ML-r²SCAN shifted to the HSE06 gap predicts that the strontium gallium indium oxide SrGaInO<sub>4</sub> (space group C2, No. 5) has a refractive index in the long-wavelength limit of 1.84. ML-DFT (r2SCAN) gives Y<sub>3</sub>Sc<sub>2</sub>Ga<sub>7</sub> intermetallic (space group Cmmm, No. 65) a Debye velocity of 3.25 km s⁻¹. ML-r²SCAN+rVV10 shifted to the HSE06 gap predicts that Nb<sub>2</sub>Rb<sub>2</sub>As<sub>2</sub>S<sub>11</sub> (space group P2<sub>1</sub>/m, No. 11) has an index of refraction at 589 nm of 2.73. ML-r²SCAN+rVV10 shifted to the HSE06 gap predicts that C<sub>9</sub>F<sub>14</sub>SrKN<sub>3</sub>O<sub>10</sub> (space group P-1, No. 2) has a lowest photon energy with direct absorption coefficient α<sub>dir</sub> ≥ 1 μm⁻¹ of 4.72 eV.